Machine-learning estimates, not calculations

crystal & theory & remark & result \\
\hline
Na(110) on LiF(001) (rock salt structure) & ML-predicted r2SCAN+rVV10 & this method failed a lab check: a work of adhesion's change between two substrates & separation work 0.21 J/m^2 \\
W (100) (Im-3m) covered by Bi (01-12) (R-3m) & ML-predicted r2SCAN+rVV10 & - & ideal work of separation (W_sep) 2.85 J/m^2 \\
LaOCl (001) (P4/nmm) covered by Y2C3 (100) (I-43d) & ML-predicted r2SCAN+rVV10 & this method failed a lab check: work of separation & ideal work of separation (W_sep) 0.73 J/m^2 \\
BaCu2O2 (100) (I4_1/amd) covered by NiSb (0001) (P6_3/mmc) & ML-predicted r2SCAN+rVV10 & this method failed a lab check: work of separation & ideal work of separation (W_sep) 1.73 J/m^2 \\
Ta5B6 (010) (Cmmm) covered by Ti2InN (0001) (P6_3/mmc) & ML-predicted r2SCAN+rVV10 & - & ideal work of separation (W_sep) 5.91 J/m^2 \\
Im-3m Nb(110) on P63/mmc Ti3Al(10-10) & ML-predicted r2SCAN+rVV10 & - & ideal work of separation (W_sep) 4.08 J/m^2 \\
P63/mmc Hf(10-10) on I4/mmm HfH2(112) & ML-predicted r2SCAN+rVV10 & - & ideal work of separation (W_sep) 3.97 J/m^2 \\
Mo5Ge3 (110) (I4/mcm) covered by FeAl6 (111) (Cmcm) & ML-predicted r2SCAN+rVV10 & - & ideal work of separation (W_sep) 3.3 J/m^2 \\
ZnO (11-20) (P6_3mc) covered by Rh (100) (Fm-3m) & ML-predicted r2SCAN+rVV10 & this method failed a lab check: work of separation & ideal work of separation (W_sep) 2 J/m^2 \\
TaP (103) (I4_1md) covered by Ni3Si (110) (Pm-3m) & ML-predicted r2SCAN+rVV10 & - & ideal work of separation (W_sep) 3.97 J/m^2 \\
I41md TaP(101) on Pnma LaInO3(001) & ML-predicted r2SCAN+rVV10 & this method failed a lab check: work of separation & ideal work of separation (W_sep) 2.56 J/m^2 \\
GaGeTe (0001) (R-3m) covered by LuMg (110) (Pm-3m) & ML-predicted r2SCAN+rVV10 & this method failed a lab check: work of separation & ideal work of separation (W_sep) 0.99 J/m^2 \\
Al (001) bonded to N-terminated Ti3AlN (001) & ML-predicted r2SCAN+rVV10 & this method has passed no lab check, and failed one on pairs that react & separation work 2.32 J/m^2 \\
Pd7Se4 (010) (P2_12_12) covered by Rh (110) (Fm-3m) & ML-predicted r2SCAN+rVV10 & - & ideal work of separation (W_sep) 3.15 J/m^2 \\
PtGe (101) (Pnma) covered by Mg (10-10) (P6_3/mmc) & ML-predicted r2SCAN+rVV10 & - & ideal work of separation (W_sep) 2.46 J/m^2 \\
Fm-3m NdTe(100) on P-62m TaN(11-20) & ML-predicted r2SCAN+rVV10 & - & ideal work of separation (W_sep) 1.73 J/m^2 \\
YSe (100) (Fm-3m) covered by PaAs (100) (Fm-3m) & ML-predicted r2SCAN+rVV10 & - & ideal work of separation (W_sep) 1.86 J/m^2 \\
HfSi (001) (Pnma) covered by Au (111) (Fm-3m) & ML-predicted r2SCAN+rVV10 & - & ideal work of separation (W_sep) 2.89 J/m^2 \\
P63/mmc Ti2AlN(0001) on P63/mmc GaS(0001) & ML-predicted r2SCAN+rVV10 & this method failed a lab check: work of separation & ideal work of separation (W_sep) 1.85 J/m^2 \\
ZnS (111)A (F-43m) covered by TiTe2 (0001) (P-3m1) & ML-predicted r2SCAN+rVV10 & this method failed a lab check: work of separation & ideal work of separation (W_sep) 0.29 J/m^2 \\
I-42d SiO2(001) on F-43m ZnS(100) & ML-predicted r2SCAN+rVV10 & - & ideal work of separation (W_sep) 1.97 J/m^2 \\
ZnTe (110) (F-43m) covered by RbTbSe2 (10-14) (R-3m) & ML-predicted r2SCAN+rVV10 & - & ideal work of separation (W_sep) 0.39 J/m^2 \\
Pt (100) (Fm-3m) covered by ThRh3 (100) (Pm-3m) & ML-predicted r2SCAN+rVV10 & - & ideal work of separation (W_sep) 4.59 J/m^2 \\
TiSb2 (110) (I4/mcm) covered by CoSi2 (111) (Fm-3m) & ML-predicted r2SCAN+rVV10 & - & ideal work of separation (W_sep) 2.03 J/m^2 \\
P4/mmm MnGa(001) on Pm-3m CsHgF3(100) & ML-predicted r2SCAN+rVV10 & this method failed a lab check: work of separation & ideal work of separation (W_sep) 3.32 J/m^2 \\
SiO2 (001) (P4_12_12) covered by TeO2 (100) (P4_12_12) & ML-predicted r2SCAN+rVV10 & - & ideal work of separation (W_sep) 1.76 J/m^2 \\
LiOH (001) (P4/nmm) covered by Nb5Te4 (100) (I4/m) & ML-predicted r2SCAN+rVV10 & this method failed a lab check: work of separation & ideal work of separation (W_sep) 0.11 J/m^2 \\
CaMg2N2 (0001) (P-3m1) covered by TaIr3 (111) (Pm-3m) & ML-predicted r2SCAN+rVV10 & this method failed a lab check: work of separation & ideal work of separation (W_sep) 2 J/m^2 \\
HfSe3 (001) (P2_1/m) covered by Pa (110) (I4/mmm) & ML-predicted r2SCAN+rVV10 & this method failed a lab check: work of separation & ideal work of separation (W_sep) 2.18 J/m^2 \\
NbP (103) (I4_1md) covered by MgB2 (10-10) (P6/mmm) & ML-predicted r2SCAN+rVV10 & - & ideal work of separation (W_sep) 3.18 J/m^2 \\
WS2 (0001) (P6_3/mmc) covered by InVO4 (011) (Cmcm) & ML-predicted r2SCAN+rVV10 & - & ideal work of separation (W_sep) 0.26 J/m^2 \\
Bi2Al4O9 (010) (Pbam) covered by P (010) (Cmce) & ML-predicted r2SCAN+rVV10 & - & ideal work of separation (W_sep) 0.21 J/m^2 \\